Surrogate-model predictions

zinc-blende InP, complex of an As_In substitution and Te at a P site by estimated HSE06 (remark: shallow levels aren't counted) -> +3/+2 transition level relative to the CBM (downward) 1.31 eV
zinc-blende AlAs, Si substituting As and migrating via a As vacancy in charge state 0 by ML-predicted r2SCAN -> migration energy 2.54 eV